Machine-learning estimates, not calculations

crystal	case	theory	defect-pair binding energy for C_As(-1) + Zn_B(-1) → C_As–Zn_B(-2) [eV]
cubic BAs	Zn substituting for B beside substitutional C on the As sublattice	surrogate HSE06	-0.09